ML-r2SCAN+rVV10 predicts that an Au(111) (Fm-3m)/CuAl(10-1) (C2/m) junction, coincidence cell 2 (remark: this method failed a lab check) has a work of separation of 2.75 J/m². ML-HSE06 predicts that a Cd21Sn5Se24S2(10-2) slab in P1 (from the bulk band edges) has an ionization potential of 5.52 eV. ML-r2SCAN gives amorphous Si0.41Al0.34Ca0.25O0.94N0.42 (remark: a learned potential made the glass) a static dielectric constant of 9.2. ML-HSE06 gives V_N in Mg2InAsN4 in Pmn21 (remark: further charges may be stable) a transition level above valence band (0/-1) of 2.59 eV.